Output of a DFT surrogate for real and hypothetical materials (not calculations)

Ba2 Pt1 Sr1 (Pnna, orthorhombic) | ML-DFT-r2SCAN | predicted VBM–CBM gap 0.00 eV
CsPO3 (P21/c) | ML-DFT-r2SCAN | predicted VBM–CBM gap 5.82 eV